Learned estimates of DFT results for possibly hypothetical materials (not first-principles results)

We ran ML-r2SCAN+U+rVV10 on the (001) facet of triclinic V3SeI3Br4 in P1, #1 and found that its specific surface energy is 0.13 J/m².

When Sr3CaP2 in C2/m is calculated with ML-r2SCAN+rVV10, the bulk modulus K is 22.2 GPa.

When melt-quenched amorphous Al0.63Si0.19Y0.18O1.241N0.236 is calculated with ML-r2SCAN+rVV10 (remark: a learned potential made the glass), the elastic modulus (E) is 137 GPa.

We ran ML-HSE06 on the (112) surface of NdSeF in P4/nmm (from the bulk band edges) (remark: 4f levels left out) and found that its ionization energy is 5.30 eV.

We ran ML-r2SCAN+rVV10 on the (001) facet of monoclinic Pd3W2Sn3C in C2/m, #12 and found that its workfunction is 4.63 eV.

When bilayer Pd3Pb2Se2 is calculated with ML-r2SCAN+rVV10 (remark: this method failed a lab check), the ideal work of separation is 0.541 J/m².

We ran ML-r2SCAN with hybrid band edges on an a-In0.7Al0.3O1.5/4H-SiC stack (remark: a learned potential made the glass; this method failed a lab check) and found that its conduction band offset (In0.7Al0.3O1.5 minus 4H-SiC) is -1.85 eV.

When Na6Sc2BeSb4Se13 in C2/m is calculated with ML-r2SCAN+rVV10, the predicted E_gap is 1.31 eV.

We ran ML-r2SCAN+rVV10 on ML SnO in contact with Sb(0001) and found that its unrelaxed W_sep is 0.24 J/m².

We ran ML-r2SCAN on PtFe on amorphous HfO2 (remark: a learned potential made the glass; this method failed a lab check) and found that its effective gate work function φ_m,eff is 4.73 eV.

We ran ML-r2SCAN on the (110) facet of monoclinic ordered AgTa0.5Nb0.5O3 in C2/m, #12 and found that its ionization energy is 6.34 eV.

When monoclinic Al2Ca2Cu5 in C2/m, #12 is calculated with ML-r2SCAN, the heat of formation is -0.20 eV/atom.

When β-W(110)/orthorhombic AlInN2(100) [wurtzite (11-20)] is calculated with ML-r2SCAN+rVV10 with HSE06 band edges (remark: this method failed a lab check), the barrier height Φ_Bn is 0.33 eV.

When a neutral vacant nitrogen site (Va(N)) in trigonal Hf2Sc2N3 in P-3, #147 (N-rich) is calculated with ML-r2SCAN, the formation enthalpy is 4.55 eV.

We ran ML-r2SCAN on a neutral vacant hydrogen site (Va(H)) in monoclinic C8H16 in P2_1/c, #14 (H-rich) and found that its formation enthalpy is 2.18 eV.

When CsBrF in I4/mmm is calculated with ML-HSE06, the predicted E_gap is 3.83 eV.